A fitted model's guesses for materials that may not exist (not simulated directly)

ML-r²SCAN predicts that the Cu3Ta–a-ZrO2 interface (remark: a learned potential made the glass; this method failed a lab check) has an effective work function of 4.01 eV. ML-r²SCAN gives the crystalline Ti3ZrC4–a-Al2O3 interface (remark: a learned potential made the glass; this method failed a lab check) an effective work function of 4.61 eV. ML-r²SCAN predicts that Ta3In on amorphous SiO2 (remark: a learned potential made the glass; this method failed a lab check) has an effective work function of 4.14 eV. ML-r²SCAN predicts that the AlRe–a-HfO2 interface (remark: a learned potential made the glass; this method failed a lab check) has an effective work function of 3.65 eV. ML-r²SCAN predicts that the HfNb–a-Al2O3 interface (remark: a learned potential made the glass; this method failed a lab check) has an effective work function of 3.71 eV. ML-r²SCAN predicts that largely disordered PdY on amorphous HfO2 with 2 O/nm² between them (remark: a learned potential made the glass; this method failed a lab check) has an effective work function of 3.46 eV. ML-r²SCAN predicts that the crystalline VTi–a-Al2O3 interface (remark: a learned potential made the glass; this method failed a lab check) has an effective work function of 3.67 eV. ML-r²SCAN gives the Ir3Zn–a-HfO2 interface (remark: a learned potential made the glass; this method failed a lab check) an effective work function of 4.44 eV. ML-r²SCAN gives the Hf3W–a-SiO2 interface (remark: a learned potential made the glass; this method failed a lab check) an effective work function of 3.65 eV. ML-r²SCAN predicts that the Cu3Tc–a-HfO2 interface, with 7 O/nm² at the interface (remark: a learned potential made the glass; this method failed a lab check) has an effective work function of 5.24 eV. ML-r²SCAN predicts that the largely disordered Hf3W–a-HfO2 interface (remark: a learned potential made the glass; this method failed a lab check) has an effective work function of 3.55 eV. ML-r²SCAN gives W3N on amorphous ZrO2 with 4.5 O/nm² between them (remark: a learned potential made the glass; this method failed a lab check) an effective work function of 4.45 eV. ML-r²SCAN predicts that the crystalline HfMo–a-SiO2 interface (remark: a learned potential made the glass; this method failed a lab check) has an effective work function of 3.78 eV. ML-r²SCAN predicts that TiPt on amorphous SiO2 (remark: a learned potential made the glass; this method failed a lab check) has an effective work function of 4.01 eV. ML-r²SCAN predicts that the crystalline Nb3Pt–a-Al2O3 interface, with 7 O/nm² at the interface (remark: a learned potential made the glass; this method failed a lab check) has an effective work function of 4.41 eV. ML-r²SCAN predicts that the largely disordered Tl3Ru–a-ZrO2 interface (remark: a learned potential made the glass; this method failed a lab check) has an effective work function of 3.96 eV.